formula & symmetry & system & theory & remark & result \\
\hline
K₂UHfN₄ & P2/m & O_N center, in the growth limit that most favours this defect & ML-r2SCAN with HSE06 band edges & further charges may be stable & formation energy with the Fermi level at midgap -0.1 eV \\
MgCa7V7TiO21 & P1 & - & ML-HSE06 & - & estimated bandgap 1.6 eV \\
glassy boron aluminum germanium silicon oxide (Al/(B+Al+Ge+Si) = 0.18, Ge/(B+Al+Ge+Si) = 0.15, Si/(B+Al+Ge+Si) = 0.05) & - & - & ML-r²SCAN & a learned potential made the glass & static dielectric constant 4.4 \\
amorphous Hf80Nb12Fe5Mg3 oxide & - & - & ML-r2SCAN+rVV10 & a learned potential made the glass & ρ 8.6 g/cm³ \\
Zr₄ScSnAu₂ & P3̄m1 & - & ML-r²SCAN & - & intraband plasma energy at the r2SCAN level 2.7 eV \\
Au(111) on W-ended W2B(001) (CuAl2 structure) & - & - & ML-r2SCAN+rVV10 & this method failed a lab check & separation work 4.0 J/m^2 \\
junction between InAs and InAlAs (In content 43.75%) on Al₀.₆₈₇₅Ga₀.₃₁₂₅Sb(001) & - & - & ML-HSE06+SOC & this method failed a lab check & VBO (first layer − the second layer) 0.1 eV \\
Y₄Ru₂Al & R3̄m & - & ML-r²SCAN & - & enthalpy of formation -0.4 eV per atom \\
AgTeSe2 & I4mm & - & ML-HSE06 & - & estimated bandgap 0.0 eV \\
Ga₅TiO₄ & C2/m & (041) face & ML-r²SCAN & - & WF 4.2 eV \\
Ta₃Ti₃Ga₃Sn₃Rh₄ & P6̄2m & (0001) face & ML-r²SCAN & - & E_surf 1.6 J/m^2 \\
La₂GeTe₄ & Fd3̄m & T/K = 300 & ML-r2SCAN+rVV10 & - & lattice contribution to thermal conductivity in the isotopically pure limit 0.9 W/mK \\
ErGa₃/InGaP₂ (001) Schottky junction & - & - & ML-r2SCAN with HSE06 band edges & this method failed a lab check; 4f levels left out & Schottky barrier to the conduction band 0.6 eV \\
Fe (110)/PbI₂ monolayer & - & - & ML-r2SCAN+rVV10 & - & ideal work of separation (unrelaxed) 1.3 J/m^2 \\
LaH₂I & R3̄m & - & ML-r2SCAN+rVV10 & - & shear modulus G 20 GPa \\
glassy Ge-Sb-Se-As-Te (18 at.% Sb, 18 at.% Se, 9 at.% As and 9 at.% Te, balance Ge) & - & - & ML-r2SCAN+D3 & a learned potential made the glass & estimated band gap (tail states excluded) 1.1 eV \\
SbBrF₂ & Pca2₁ & - & ML-HSE06, on the structure from r2SCAN+D4 & - & electronic contribution to the relative permittivity at the HSE06 level 3.2 \\
Cs₂AgNbSe₄ & Fddd & - & ML-r²SCAN & - & r2SCAN electronic dielectric constant 4.3 \\
MgBe₂HgS₄ & I4̄2d & Hᵢ center & an ML model of the study of a defect (r2SCAN+rVV10, against HSE06's band edges) & further charges may be stable & E_f(defect) at E_F = (E_V + E_C)/2 for the most favorable chemical potentials 1.6 eV \\
YMgF₂ & P6₃/mmc & (101̄0) face & an ML model of the study of adsorption in HSE06 (starting from r2SCAN's structures) & - & adsorption energy E_ads of CO calculated with the HSE06 hybrid functional -1.3 eV \\
Al0.8125Ga0.1875As0.625P0.375/Al0.8125Ga0.1875P on GaAs(001) & - & - & ML-HSE06+SOC & this method failed a lab check & CBO (second layer − the first layer) -0.3 eV \\
Gd₆Mg₂Sc₂ZnO₁₅ & Ia3̄ & - & ML-r2SCAN+U & without LO-TO splitting & ω_max(Γ) 635 cm^-1 \\
In₂AlAs₃ & I4̄m2 & - & ML-r²SCAN & - & estimated bandgap 0.8 eV \\
Na₆Mg₂ZnSi₃ & P2₁/m & - & ML-HSE06 & - & estimated bandgap 0.3 eV \\
LaAl₃₁Sb₁₆N₁₆ & C2 & - & ML-HSEsol & - & estimated bandgap 1.0 eV \\
K₂Na₃AuO₄ & C2/m & Na_K center & ML-DD-RSH-CAM & further charges may be stable & E(0/-) - E_VBM 4.2 eV \\
ZnWN₂ & Pna2₁ & (100) face, from the bulk band edges & ML-r²SCAN & - & ionization potential (IP) 4.2 eV \\
BaAgTaSe₄ & P4/nbm & - & ML-GW (G0W0 from r2SCAN) & - & estimated bandgap 2.9 eV \\
Ba₃SrV₈O₂₄ & Cm & (010) face & ML-r2SCAN+U & - & ionization potential (IP) 7.4 eV \\
glassy Zr-Ti-Si-O (cation ratio Zr:Ti:Si = 81:16:3) & - & - & ML-r²SCAN & a learned potential made the glass & static dielectric constant 24 \\
P6/mmm ScB2(10-11) on R-3m RbErS2(10-11), fit 2 & - & - & ML-r2SCAN+rVV10 & this method failed a lab check & ideal work of separation (W_sep) 0.7 J/m^2 \\
SrNb2F11 & Ibam & - & ML-HSE06 & - & estimated bandgap 0.1 eV \\